Estimates, from a fitted model

For each compound: ML-estimated a-axis length [Å]; ML-estimated Debye temperature [kelvin]; ML-estimated bulk modulus B [gigapascals]; ML-estimated average atomic volume [Å³]; ML-estimated heat conductivity [W m⁻¹ K⁻¹]
Mn4FeO5 (P63mc): 4.22 420 130 11.94 4.52
AgCa3RuO6 (R-3c): 9.2 410 120 12.81 1.94
Cd3Te2Cl2 (I2_13): 10.9 150 30 28.6 0.56
CuNiH2C6N6 (Fm-3m): 9.1 290 39 14.39 3.26
CsYSe2S6 (Pa-3): 10.9 180 18 28.0 0.80
La2.7Ca0.3Te4 (I-43d): 11.3 200 55 32.4 0.79
Gd2Nb0.1Re0.9O5 (P4/n): 8.8 380 150 13.23 2.53
Na4P2Zn (R-3m): 5.01 290 27 25.5 2.35